Values estimated by a neural network for possibly hypothetical materials.

Calculations on Cs2HfO2(O2) (C2/c, No. 15) with ML-r2SCAN shifted to the HSE06 gap yield a refractive index n (λ = 589 nm) of 1.8.
With ML-r2SCAN+U, we obtain for Sr2YCr3O8 (P4/mmm, No. 123) a second-order elastic constant C12 of 128 GPa.
With ML-r2SCAN meta-GGA, we obtain for YNi2Ir5Rh5 (Pnma) an ε2 at 0.75 eV excluding the intraband (Drude) term of 121.
Calculations on CuZn (110) on rhombohedral MoB2-type MoB2 (10−14) with ML-r2SCAN+rVV10 (remark: this method failed a lab check) yield a θc of 37 °.